amorphous Y0.9Ga0.1O1.5–SiGe interface by ML-r2SCAN with hybrid band edges (remark: a learned potential made the glass; this method failed a lab check) => electron barrier 1.86 eV